# Properties predicted by machine learning for materials that may not exist

Compound  Method  Remark  Valence band offset (In₀.₈₁₂₅Ga₀.₁₈₇₅P relative to Al₀.₅Ga₀.₅As₀.₂₅Sb₀.₇₅) [eV]
In0.8125Ga0.1875P/Al0.5Ga0.5As0.25Sb0.75 on InP(110)  ML-HSE06 + spin-orbit coupling  this method failed a lab check  -0.86